Estimates from a network trained on simulations for known or invented materials (not calculations):

[ML-r2SCAN+U] Na4Mn3O8 in I4mm, (213) surface: IP = 4.47 eV
[ML-r2SCAN] tetragonal LaN(203) surface in #129: surface formation energy = 0.68 J m⁻²
[ML-r2SCAN+U] monoclinic Cs3Sr5O4 in #4: modulus of rigidity = 5.3 GPa
[ML-r2SCAN] orthorhombic Ba3Ca2(BO3)3F in #62: formation energy per atom = -3.20 eV per atom
[ML-r2SCAN] a-Ti0.89Pb0.11O1.89 (remark: a learned potential made the glass): static dielectric constant = 32.7
[ML-r2SCAN] rhombohedral La3PS3 in #161: modulus of rigidity = 38.6 GPa
[ML-PBEsol] tetragonal BaGeN2 in #122: estimated Eg = 2.47 eV
[ML-r2SCAN] film of crystalline Sn on amorphous ZrO2 (remark: a learned potential made the glass): unrelaxed Wad = 0.50 J m⁻²